compound, space group, system, method, remark, result
amorphous Al0.59Si0.41OxNy (N/(N+O) = 0.38), -, -, an ML model of a learned potential, -, density 2.9 g/cm³
"In0.3125Ga0.6875As0.125Sb0.875/Al0.1875Ga0.8125Sb heterojunction, pseudomorphic on GaSb(001)", -, -, ML-HSE06 with spin–orbit coupling, this method failed a lab check, electron barrier from the first layer into the second 0.4 eV
"AgNbO3/PbZr0.25Ge0.75O3 heterojunction, pseudomorphic on LaAl0.75Sc0.25O3(001)", -, -, an ML model of a dielectric-dependent hybrid with spin–orbit coupling, this method failed a lab check, electron barrier from the first layer into the second 1.1 eV
Ca2GaAsO6, I4/m, (101) surface, ML-r²SCAN+rVV10, -, surface energy 1.6 J/m2
monoclinic ThTlF5, "C2, No. 5", "F self-interstitial (F_{i}), under the most favorable growth conditions for the defect", ML-r²SCAN with HSE06 band edges, further charges may be stable, formation energy with Fermi level in mid gap -0.6 eV
tetragonal Ti5Si2Te, "I4/mcm, No. 140", -, ML-r²SCAN, -, plasma frequency 2.4 eV
orthorhombic Ga4BaTe7, "Pmn2_1, No. 31", -, ML-r²SCAN+rVV10, -, energy of formation -0.7 eV/atom
amorphous Ge12In20Te5Se63, -, -, ML-r²SCAN+D3, a learned potential made the glass, estimated gap without tail states 1.6 eV